A fitted model's guesses for materials that may not exist.

According to ML-r2SCAN+rVV10, C19H13At2Cl3O2 [C2/c] has a hole mass of 6.6 m_e.

According to ML-r2SCAN+rVV10, ordered HoGaSe₀.₇₅S₂.₂₅ [P4₂] has a hole mass of 1.83 m_e.

According to ML-r2SCAN+U, SrCr(PO₄)₂ [P1] has a hole mass of 5.2 m_e.

According to ML-r2SCAN meta-GGA, BaCa₂MoO₆ [P2₁/c] has a hole mass of 5.4 m_e.

According to ML-r2SCAN+rVV10, Cs₃InS₄ [Immm] has a hole mass of 3.3 m_e.

At the ML-r2SCAN meta-GGA level, MgB4N4 [P-3m1] shows a hole mass of 0.84 m_e.

At the ML-r2SCAN meta-GGA level, ZnOs₂O₆ [P4₂/mnm] shows a hole mass of 2.28 m_e.

According to ML-r2SCAN+U, LiBaMoF₈ [I4̄] has a hole mass of 23.9 m_e.